A fitted model's guesses for known or invented materials (not simulated directly).

a-SiO2-Sc2O3 (molar ratio 77.3:22.7); an ML model of a learned potential; volumetric mass density: 2.7 g/cm³
a-Al0.63La0.37O0.8N0.47; an ML model of a learned potential; volumetric mass density: 4.6 g/cm³
a-Se78S14Sb8; an ML model of a learned potential; volumetric mass density: 4.1 g/cm³
amorphous Si41Ta31Sr28 oxide; an ML model of a learned potential; volumetric mass density: 4.7 g/cm³
a-Si0.4Sc0.38Ti0.22O1.08N0.49; an ML model of a learned potential; volumetric mass density: 3.4 g/cm³
amorphous Si55Al25Sr20 oxynitride with 13% N; an ML model of a learned potential; volumetric mass density: 3.0 g/cm³
a-SiO2-La2O3-Y2O3 (molar ratio 63:22.6:14.4); an ML model of a learned potential; volumetric mass density: 4.5 g/cm³
amorphous Si73Sc19Y8 oxide; an ML model of a learned potential; volumetric mass density: 2.6 g/cm³
a-Te36As24Sb15Si15Se10; an ML model of a learned potential; volumetric mass density: 4.8 g/cm³
a-Sb42Se33Si25; an ML model of a learned potential; volumetric mass density: 4.6 g/cm³
a-S68Ga24Se8; an ML model of a learned potential; volumetric mass density: 2.8 g/cm³
a-Si0.69Ti0.13Al0.09Y0.09O1.59N0.22; an ML model of a learned potential; volumetric mass density: 2.7 g/cm³
a-S51Te29Si20; an ML model of a learned potential; volumetric mass density: 3.1 g/cm³
a-SiO2-TiO2-SrO (molar ratio 52:39:9); an ML model of a learned potential; volumetric mass density: 3.0 g/cm³
amorphous Si59Al41 oxynitride with 23% N; an ML model of a learned potential; volumetric mass density: 2.7 g/cm³
a-SiO2-Sc2O3-Ta2O5 (molar ratio 76.5:14.8:8.6); an ML model of a learned potential; volumetric mass density: 3.3 g/cm³